Throughout this document, values are a machine-learned model's estimates of what the named functional would produce, not calculations or measurements. Some random noise has been added.

With exchange and correlation described by estimated HSE06, the pairing energy (isolated neutral defects minus neutral pair, positive if bound) for the nearest-neighbour pair of one O atom in place of a host Si atom and P on the Ge sublattice in SiGe (F-43m) is 1.0 eV.
The value we adopt for the estimated HSE06 binding energy (separated minus paired, all defects neutral) of the nearest-neighbour pair of Mn on the Ge sublattice and a single O interstitial in SiGe is 1.0 eV.
With exchange and correlation described by estimated HSE06, the incremental interstitial binding energy for the Pt_i defect trapped by a complex of one vacancy and two In on adjoining lattice sites in germanium (remark: all defects neutral) is 3.22 eV.
The estimated HSE06 functional places the total binding energy for the dopant-decorated vacancy B3V in Si (remark: all defects neutral) at 1.82 eV.
Turning to Ge containing W at an interstitial site attached to the Te2V complex (remark: all defects neutral), the estimated HSE06 interstitial trapping energy amounts to 2.08 eV.
The estimated HSE06 functional places the total cluster binding energy for the GaSb2V cluster in silicon (remark: all defects neutral) at 4.9 eV.
The estimated HSE06 prediction for the pairing energy (isolated neutral defects minus neutral pair, positive if bound) of W at an interstitial site and Co at a site normally held by Si in adjacent positions in the SiGe (F-43m) lattice is about 2.14 eV.
The estimated HSE06 functional places the complex binding energy (sum of the two neutral formation energies minus that of the neutral pair) for the nearest-neighbour pair of substitutional Te on the Ge site and one Ni atom in an interstitial position in Ge (Fd-3m) at about 0.5 eV.
Estimated HSE06 predicts the neutral-pair binding energy (positive when the pair is more stable than its separate neutral parts) for a defect pair in SiGe (F-43m) with the Cr-on-Si substitution next to a single Cu interstitial to be about 1.7 eV.
Estimated interstitial-to-cluster binding energy for Ge containing a single Cr interstitial attached to the dopant-decorated vacancy SiV (remark: all defects neutral) (estimated HSE06): 3.5 eV.
The estimated HSE06 number for the association energy (energy released on pairing, with all species neutral) of the Zn_Ge substitutional defect paired with an interstitial S atom at nearest-neighbour distance in SiGe, ordered as zinc blende (the real alloy is random) is 1.4 eV.
Our estimated HSE06 estimate of the pair dissociation energy (energy needed to split the neutral pair into isolated neutral defects) for Pd substituting for Ge as a nearest neighbour of the Fe_i defect in SiGe, ordered as zinc blende (the real alloy is random) is 1.46 eV.
We consider the Zn interstitial next to the Cl-on-Ge substitution in germanium, for which the estimated HSE06 neutral-state binding energy is 2.6 eV.
Next is the Ge-on-Si substitution with Bi on the Si sublattice as its nearest neighbour in Si, where estimated HSE06 puts the pair binding energy (energy of the isolated neutral defects minus that of the neutral pair) at 0.3 eV.
